# A fitted model's guesses for possibly hypothetical materials (not calculations)

| Compound | Space group | Theory | Result |
|---|---|---|---|
| KNa2PuI6 | R3 | ML-r2SCAN shifted to the HSE06 gap with spin–orbit coupling | efficiency of an ideal solar cell 0.5 μm thick by direct absorption 2 % |
| monoclinic Ca₂Sm₂HgTe₆ | Cc, no. 9 | ML-r2SCAN+rVV10 | vibrational free energy (1000 K) -537 meV/atom |